# Predictions of a model fitted to DFT

- RbBaThS4 (#107): ML-r2SCAN+rVV10 formation energy with SOC -2.0 eV per atom